Estimates for ideal, clean interfaces

Task: estimate the estimated r2SCAN+rVV10 result for the NaCl(001)–Mo(110) interface (remark: this method failed a lab check: a work of adhesion's change between two substrates).
Answer: work of interfacial separation per unit area 0.46 J m⁻²

Task: estimate the estimated r2SCAN+rVV10 result for cubic PdCu3(111) grown on grossite CaAl4O7(100) (remark: this method failed a lab check: work of separation).
Answer: interface separation energy 0.89 J m⁻²

Task: estimate the estimated r2SCAN+rVV10 result for trigonal Sc2C(0001) grown on hexagonal MoC(11-20).
Answer: interface separation energy 3.37 J m⁻²

Task: estimate the estimated r2SCAN+rVV10 result for hexagonal Cd(0001) grown on orthorhombic Rb2Se3(010) (remark: this method failed a lab check: work of separation).
Answer: interface separation energy 0.39 J m⁻²